Surrogate-model predictions

At the surrogate HSE06 level, the Fe_Si-S_Si complex in Si-I shows a binding energy at E_F = mid-gap of 0.97 eV.
According to ML-HSE06, Ag on Zn's site next to Ni on Zn's site in zinc-blende ZnTe has a binding energy with the Fermi level at mid-gap of 0.08 eV.
According to ML-predicted HSE06, the S_As-K_i pair in zinc-blende GaAs (space group F-43m) has a binding energy (positive if they attract) (between neutral defects) of 0.06 eV.
At the ML-estimated HSE06 level, the nearest-neighbour configuration of the Fe_i defect and the Zr_Al substitutional defect in wurtzite AlN shows an energy lowering upon pairing, Zr_Al(0) + Fe_i(0) → Zr_Al–Fe_i(0) of 0.84 eV.
At the ML-estimated HSE06 level, a lithium atom occupying a silicon site next to a Na_i interstitial in alpha-quartz SiO2 (space group P3221) shows a binding energy of the pair in charge state -2 of 3.53 eV.
At the ML-estimated HSE06 level, Si occupying one Hf site next to Li at an interstitial site in monoclinic HfO2 (space group P21/c) shows a complex binding energy, Si_Hf(-2) + Li_i(+1) → Si_Hf–Li_i(-1) of 1.45 eV.
At the estimated HSE06 level, the nearest-neighbour pair of substitutional Be on the Ga site and Zn at a site normally held by In in InGaZnO4 (space group P2/m) (an ordered alloy) shows an association energy for Be_Ga(+1) + Zn_In(0) → Be_Ga–Zn_In(+1) of 0.43 eV.
At the ML-estimated HSE06 level, the nearest-neighbour pair of Y substituting for Ca and Be occupying one Ca site in fluorite CaF2 shows an energy gain upon Be_Ca(+1) + Y_Ca(+1) → Be_Ca–Y_Ca(+2) of -0.02 eV.
According to ML-estimated HSE06, F on O's site next to interstitial N in C-type Sc2O3 has a complex binding energy, F_O(+1) + N_i(-1) → F_O–N_i(0) of 0.71 eV.
At the estimated HSE06 level, Hf replacing a Ga atom next to substitutional Li on the Ga sublattice in wurtzite GaN shows a binding energy (positive if they attract) (Hf_Ga(+1) + Li_Ga(-1) → Hf_Ga–Li_Ga(0)) of 0.75 eV.
According to ML-HSE06, the first-neighbour pair formed by Mo occupying one Al site and F occupying one O site in α-Al2O3 has a binding energy for F_O(+1) + Mo_Al(-1) → F_O–Mo_Al(0) of 0.96 eV.
According to surrogate HSE06, the first-neighbour pair formed by Sn at a site normally held by Ge and the N_Si substitutional defect in zinc-blende SiGe (an ordered alloy) has a binding energy of the pair in charge state 0 of 0.45 eV.
At the ML-predicted HSE06 level, an extra, interstitial Ni atom beside a missing In atom in zinc-blende InP shows a binding energy (positive if they attract) (between neutral defects) of 1.79 eV.
At the estimated HSE06 level, the Mo_B-H_i pair in BN (space group F-43m) shows a binding energy of the +4 complex of -1.41 eV.
At the ML-predicted HSE06 level, a complex of a F_O substitution and Na in place of one Zr atom in zircon, ZrSiO4 shows a stabilization energy of the pair in F_O(+1) + Na_Zr(-3) → F_O–Na_Zr(-2) of 1.65 eV.
At the ML-HSE06 level, a C_La substitution next to antimony in place of one lanthanum atom in A-type La2O3 shows a pair binding energy at total charge -3 of 1.33 eV.
At the estimated HSE06 level, B on Si's site next to interstitial Na in hafnon, HfSiO4 shows a binding energy (positive if they attract) (B_Si(-1) + Na_i(+1) → B_Si–Na_i(0)) of 1.02 eV.
According to ML-HSE06, the nearest-neighbour configuration of Mg on the In sublattice and an interstitial N atom in bixbyite In2O3 (space group Ia-3) has an energy gain upon Mg_In(-1) + N_i(+2) → Mg_In–N_i(+1) of 1.6 eV.
According to ML-estimated HSE06, a complex of magnesium in place of one molybdenum atom and an extra, interstitial fluorine atom in bulk 2H-MoS2 has a binding energy (positive if they attract) (Mg_Mo(-2) + F_i(-1) → Mg_Mo–F_i(-3)) of -0.36 eV.
According to ML-predicted HSE06, the nearest-neighbour pair of Mo on the Ga sublattice and one Si atom in place of a host Ga atom in β-Ga2O3 (space group C2/m) has an association energy for Mo_Ga(0) + Si_Ga(+1) → Mo_Ga–Si_Ga(+1) of 0 eV.
According to ML-predicted HSE06, the first-neighbour pair formed by substitutional Pd on the Si site and interstitial C in 4H-SiC has a binding energy (positive if they attract) (Pd_Si(-2) + C_i(0) → Pd_Si–C_i(-2)) of 1.67 eV.
At the ML-estimated HSE06 level, a complex of a single Sr atom replacing Al and the As vacancy at nearest-neighbour separation in zinc-blende AlAs shows a binding energy for E_F pinned at the valence band's top of 1.63 eV.
According to ML-HSE06, the nearest-neighbour pair of the N_O substitutional defect and Sc at a site normally held by Al in rhombohedral LaAlO3 (space group R-3c) has a binding energy of the pair in charge state -1 of -0.04 eV.
At the ML-predicted HSE06 level, F occupying one Sb site adjacent to an interstitial H atom in zinc-blende GaSb shows a binding energy in the neutral charge state of 1.71 eV.